Surrogate-model predictions

With estimated r2SCAN+rVV10, we obtain for Au (111) deposited on Si-terminated A15-structured V3Si (111) (remark: this method has passed no lab check, and failed one on pairs that react) a work of separation of 2.89 J/m². Calculations on the CuInS2 (101)/CsICl2 (01-12) interface with estimated r2SCAN+rVV10 yield a work of separation of 0.48 J/m². With estimated r2SCAN+rVV10, we obtain for the BiTi8O7 (010)/MgI2 (01-11) interface (remark: this method failed a lab check: work of separation) a work of separation of 0.65 J/m². With estimated r2SCAN+rVV10, we obtain for the NbTe2 (20-1)/CuS (0001) interface a work of separation of 0.99 J/m². With estimated r2SCAN+rVV10, we obtain for C2/m CoGe(110) on Fm-3m TbN(100) (remark: this method failed a lab check: work of separation) a work of separation of 1.92 J/m². Calculations on Fm-3m HfN(100) on Fm-3m LaSb(100) with estimated r2SCAN+rVV10 yield a work of separation of 1.37 J/m². With estimated r2SCAN+rVV10, we obtain for Fm-3m Cu(110) on Pnma MoGe2(101) a work of separation of 3.14 J/m². Calculations on P63/mmc PtSn(10-11) on Fm-3m Mg2Sn(110) with estimated r2SCAN+rVV10 (remark: this method failed a lab check: work of separation) yield a work of separation of 2.12 J/m². Calculations on the CrN (100)/BaNiO3 (10-10) interface with estimated r2SCAN+rVV10 yield a work of separation of 0.83 J/m². Calculations on the RuAl (111)/monoclinic HfZrO4 (001) [ferroelectric hafnia (100)] interface with estimated r2SCAN+rVV10 (remark: this method failed a lab check: work of separation) yield a work of separation of 2.11 J/m². With estimated r2SCAN+rVV10, we obtain for the CuInSe2 (110)/ThO2 (110) interface a work of separation of 1.06 J/m². Calculations on the LaOBr (001)/TiCoSb (100) interface with estimated r2SCAN+rVV10 yield a work of separation of 0.88 J/m². With estimated r2SCAN+rVV10, we obtain for the HfH2 (101)/Co2AlSi2 (11-20) interface a work of separation of 2.52 J/m². Calculations on the Sn (110)/Ca2Pt3O8 (0001) interface with estimated r2SCAN+rVV10 (remark: this method failed a lab check: work of separation) yield a work of separation of 1.14 J/m². With estimated r2SCAN+rVV10, we obtain for the V (110)/KErTe2 (10-14) interface (remark: this method failed a lab check: work of separation) a work of separation of 1.56 J/m². Calculations on Pnma LaRhO3(100) on Pnma CaTiO3(100) with estimated r2SCAN+rVV10 yield a work of separation of 3.11 J/m². Calculations on the Hf5Te4 (110)/Fe (110) interface with estimated r2SCAN+rVV10 yield a work of separation of 2.17 J/m². With estimated r2SCAN+rVV10, we obtain for the Ca3SiO (001)/ScVO4 (101) interface a work of separation of 1.79 J/m². Calculations on the TaN (11-20) [P-62m]/V (110) interface with estimated r2SCAN+rVV10 yield a work of separation of 5.23 J/m². With estimated r2SCAN+rVV10, we obtain for the MgBr2 (0001)/hexagonal MoS2 (0001) interface a work of separation of 0.25 J/m². Calculations on the ZnPdF6 (0001)/Y6WO12 (10-11) interface with estimated r2SCAN+rVV10 yield a work of separation of 2.32 J/m². Calculations on the PtSi (101)/RbTmO2 (0001) interface with estimated r2SCAN+rVV10 (remark: this method failed a lab check: work of separation) yield a work of separation of 0.45 J/m². Calculations on Pm-3m HoHg(111) on P63/mmc NiSb(0001) with estimated r2SCAN+rVV10 yield a work of separation of 3.12 J/m². Calculations on the NbPd3 (001)/RhTe (10-10) interface with estimated r2SCAN+rVV10 yield a work of separation of 3.29 J/m². With estimated r2SCAN+rVV10, we obtain for the Pd2B (101)/NdB6 (111) interface a work of separation of 2.17 J/m². With estimated r2SCAN+rVV10, we obtain for the Sr3P2O8 (0001)/GaS (0001) interface a work of separation of 0.28 J/m². With estimated r2SCAN+rVV10, we obtain for the YF3 (010)/KNO3 (11-20) interface a work of separation of 0.4 J/m². Calculations on the Cr2AlC (0001)/CaCO3 (0001) interface with estimated r2SCAN+rVV10 (remark: this method failed a lab check: work of separation) yield a work of separation of 1.32 J/m². With estimated r2SCAN+rVV10, we obtain for the TiN (100)/Th (110) interface a work of separation of 1.67 J/m². With estimated r2SCAN+rVV10, we obtain for the Ag3PO4 (110)/ZnAl2O4 (110) interface a work of separation of 1.38 J/m². Calculations on the hexagonal Co (10-10)/Zn3Mo2O9 (001) interface with estimated r2SCAN+rVV10 (remark: this method failed a lab check: work of separation) yield a work of separation of 1.26 J/m². With estimated r2SCAN+rVV10, we obtain for Cmcm YGe(001) on P42/mnm IrO2(101) a work of separation of 3.17 J/m².